Surrogate-model predictions for possibly hypothetical materials (not simulated directly)

Task: estimate the ML-HSE06 result for orthorhombic SrPb2(P2O7)F2 [Pmmn].
Answer: electronic dielectric constant 3.2

Q: What does ML-r2SCAN give for the (10-10) surface of Mg2TeSe [P63/mmc]?
A: The γ_surf is 0.5 J m⁻².

Q: What does ML-r2SCAN give for Si4Ac4O7N4H2 [P-1]?
A: The ε_∞ (r2SCAN) is 4.0.

Task: estimate the ML-HSE06 result for orthorhombic Na2Au(IO3)5 [Cmc2_1].
Answer: predicted band gap E_g 3.5 eV